Estimated by a model fitted to DFT

## CdSnAs2(100) [I-42d]/MgRh2O4(100) [Fd-3m] interface
estimated r²SCAN+rVV10 results
work of separation: 2.44 J/m²

## Fm-3m Co2FeAl(111) on Im-3m Fe(110)
estimated r²SCAN+rVV10 results
work of separation: 4.91 J/m²

## interface between Sr(001) and CoSi2(111)
estimated r²SCAN+rVV10 results
remark: this method has passed no lab check, and failed one on pairs that react
work of separation: 2.04 J/m²

## P6/mmm HfB2(11-20) on P63/mmc NiSb(0001)
estimated r²SCAN+rVV10 results
work of separation: 3.96 J/m²

## F-43m GaN(100) on F-43m InAs(110)
estimated r²SCAN+rVV10 results
work of separation: 2.34 J/m²

## Ag(111) [Fm-3m]/Ga2AsP(100) [P-4m2] [zincblende (110)] interface
estimated r²SCAN+rVV10 results
remark: this method failed a lab check: work of separation
work of separation: 1.21 J/m²

## Xe(100) [Fm-3m]/BeO(11-20) [P6_3mc] interface
estimated r²SCAN+rVV10 results
work of separation: 0.16 J/m²

## YbPd(110) [Pm-3m]/TaON(100) [P2_1/c] interface
estimated r²SCAN+rVV10 results
remark: this method failed a lab check: work of separation
work of separation: 1.99 J/m²

## Zr3Te(101) [I-4]/Co2Al9(101) [P2_1/c] interface
estimated r²SCAN+rVV10 results
work of separation: 2.79 J/m²

## R-3m Bi(0001) on P63/mmc InSe(0001)
estimated r²SCAN+rVV10 results
remark: this method failed a lab check: work of separation
work of separation: 0.26 J/m²

## Hf(10-10) [P6_3/mmc]/TiGa3(101) [I4/mmm] interface
estimated r²SCAN+rVV10 results
work of separation: 3.31 J/m²

## Pd(111) [Fm-3m]/CaAgAs(10-10) [P-62m] interface
estimated r²SCAN+rVV10 results
remark: this method failed a lab check: work of separation
work of separation: 2.81 J/m²

## HfO2(110) [Fm-3m]/Fe2O3(01-12) [R-3c] interface
estimated r²SCAN+rVV10 results
work of separation: 2.01 J/m²

## Rh2P(110) [Fm-3m]/V3Sb(110) [Pm-3n] interface
estimated r²SCAN+rVV10 results
work of separation: 4.85 J/m²

## BaNb4O6(001) [P4/mmm]/LaN(100) [Fm-3m] interface
estimated r²SCAN+rVV10 results
remark: this method failed a lab check: work of separation
work of separation: 1.62 J/m²

## IrGe4(0001) [P3_121]/Ba2BiSbO6(10-11) [R-3] interface
estimated r²SCAN+rVV10 results
remark: this method failed a lab check: work of separation
work of separation: 1.5 J/m²

## interface between Sr(001) and CaMoO4(112)
estimated r²SCAN+rVV10 results
remark: this method failed a lab check: a work of adhesion's change between two substrates
work of separation: 1.05 J/m²

## Cu2GeTe3(010) [Imm2]/TaNi2(112) [I4/mmm] interface
estimated r²SCAN+rVV10 results
work of separation: 2.45 J/m²

## Ag3Sn(100) [Pmmn]/K2O(111) [Fm-3m] interface
estimated r²SCAN+rVV10 results
remark: this method failed a lab check: work of separation
work of separation: 0.46 J/m²

## interface between Ca(111) and Mg-terminated MgB2(0001)
estimated r²SCAN+rVV10 results
remark: this method has passed no lab check, and failed one on pairs that react
work of separation: 1.3 J/m²

## interface between Al(111) and TiC(001)
estimated r²SCAN+rVV10 results
remark: this method has passed no lab check, and failed one on pairs that react
work of separation: 2.04 J/m²

## Ta2N(0001) [P-31m]/PbSb2O6(11-20) [P-31m] interface
estimated r²SCAN+rVV10 results
remark: this method failed a lab check: work of separation
work of separation: 4.9 J/m²

## Nb5Ge3(110) [I4/mcm]/Ag(111) [Fm-3m] interface
estimated r²SCAN+rVV10 results
work of separation: 2.55 J/m²

## Cu(111) [Fm-3m]/CoPt(001) [P4/mmm] interface
estimated r²SCAN+rVV10 results
work of separation: 3.71 J/m²

## SmRh(111) [Pm-3m]/Ba3In2O6(001) [I4/mmm] interface
estimated r²SCAN+rVV10 results
remark: this method failed a lab check: work of separation
work of separation: 1.95 J/m²

## P6/mmm YSi2(10-11) on Cmc21 Bi2SiO5(110)
estimated r²SCAN+rVV10 results
remark: this method failed a lab check: work of separation
work of separation: 1.29 J/m²

## interface between Cd(0001) and Mo-terminated MoB2(0001)
estimated r²SCAN+rVV10 results
remark: this method has passed no lab check, and failed one on pairs that react
work of separation: 2.93 J/m²

## C2/m TaSb2(10-1) on P42/mnm TaO2(100)
estimated r²SCAN+rVV10 results
work of separation: 0.83 J/m²

## Bi(01-12) [R-3m]/Ta2N(0001) [P-31m] interface
estimated r²SCAN+rVV10 results
work of separation: 2.93 J/m²

## YPt2(110) [Fd-3m]/MgAg(110) [Pm-3m] interface
estimated r²SCAN+rVV10 results
work of separation: 2.74 J/m²

## Fm-3m Cu(110) on F-43m TiCoSb(110)
estimated r²SCAN+rVV10 results
remark: this method failed a lab check: work of separation
work of separation: 2.61 J/m²

## Fd-3m ZrMo2(110) on Fd-3m YRh2(100)
estimated r²SCAN+rVV10 results
work of separation: 4.2 J/m²